Ni4In2MnYO12(011) surface [P1, No. 1] by an ML model of the study of adsorption in HSE06 (starting from r2SCAN's structures) => ΔE_O* (HSE06) 2.6 eV
CdS0.1875Se0.8125/AlAs on InP(001) by ML-HSE06 + SOC (remark: this method failed a lab check) => valence-band offset (CdS0.1875Se0.8125 minus AlAs) -0.5 eV
Zr8B6N4Te [P-6m2, No. 187] by ML-r2SCAN, quasi-harmonic to first order => average linear CTE at room temperature (r2SCAN) 7 ppm/°C
glassy La-Sr-Si-O-N (cation ratio La:Sr:Si = 57:24:19, N/(N+O) = 0.21) by ML-HSE06 (remark: a learned potential made the glass) => estimated energy gap including band tails 3.5 eV
Zr2TeO4(VO4)2 [Pbcn], Te on Zr's site by ML-HSE06 (remark: further charges may be stable) => ε(+/0) − Ev 2.0 eV
glassy WKZnOx (W:K:Zn = 72:23:5) by ML-r²SCAN (remark: a learned potential made the glass) => static relative permittivity 10
CsSr2NbSe2Br6 [C2, No. 5] by ML-DD-RSH-CAM with spin-orbit coupling => estimated energy band gap 3.3 eV
NiCoSnO5 [P3, No. 143] by ML-r2SCAN+rVV10 => enthalpy of formation -1.3 eV/atom
La5Y5Co4Sb2 [P21/m, No. 11] by ML-r²SCAN => estimated energy band gap 0.0 eV
glassy BaLaOx (Ba:La = 56:44) by ML-r²SCAN (remark: a learned potential made the glass) => static relative permittivity 20
glassy Zr-B-Ba-O-N (cation ratio Zr:B:Ba = 50:35:15, N/(N+O) = 0.65) by ML-r²SCAN (remark: a learned potential made the glass) => static relative permittivity 19
ReY deposited on a-HfO2 by ML-r²SCAN (remark: a learned potential made the glass; this method failed a lab check) => effective work function 3.3 eV
monolayer WSSe (Se side down) on Rh(110) by ML-r2SCAN+rVV10 => work of separation without relaxation 1.4 J m⁻²
K6PO6 [R-3, No. 148] by ML-r2SCAN+rVV10 => enthalpy of formation -1.8 eV/atom
Sr3MgAl [Cmcm, No. 63] by ML-r²SCAN => enthalpy of formation -0.1 eV/atom
Hf3Si2 on Ge(001) by ML-r2SCAN with HSE06 band edges (remark: this method failed a lab check) => n-SBH 0.5 eV